| crystal | symmetry | case | method | remark | result |
|---|---|---|---|---|---|
| FeZrRu₂ | #123 | (111) surface | ML-r²SCAN | - | work function 4.27 eV |
| (Ba,Yb)Ox-inserted amorphous SiO₂/HfO₂ (inserted cations: 50% Ba, 50% Yb) | - | - | ML-r²SCAN | a learned potential made the glass; this method failed a lab check; the HfO2 is largely crystalline | threshold shift -0.917 V |
| FeSmBC | #129 | - | ML-r²SCAN | - | plasma frequency 3.15 eV |
| spinel Ti₃MgLi₂O₈ | - | - | ML-r2SCANh | - | estimated band gap 4.68 eV |
| GaZn₂PS₂ | #36 | Mn replacing Ga, in the growth that favours it most | ML-r2SCAN with HSE06 band edges | further charges may be stable | formation energy with Fermi level in mid gap 0.37 eV |
| a-Ti₀.₈La₀.₂O₁.₉/GaAs stack | - | - | ML-r2SCAN with hybrid band edges | a learned potential made the glass; this method failed a lab check | electron barrier 0.87 eV |
| RuSrO₃ | #182 | - | ML-PBEsol+U | - | electronic permittivity 7.82 |
| MnCaSbO₇ | #147 | (0001) surface, from the bulk band edges | ML-r2SCAN+U | - | ionization energy 8.22 eV |
| Th₂FeCrC₂H₂ | #47 | - | ML-r²SCAN | - | estimated band gap 0.00 eV |
| Wadsley–Roth VNb₉O₂₅ | - | neutral Nb monovacancy, Nb-rich | ML-r²SCAN | - | formation energy 13.45 eV |
| a-As₄₈Si₈Se₃₃S₁₁ | - | - | ML-r2SCAN+D3 | a learned potential made the glass | formation energy -0.08 eV/atom |
| a-TeO₁.₇₁₄N₀.₁₉ | - | - | ML-r²SCAN | a learned potential made the glass | estimated gap with tail states 2.12 eV |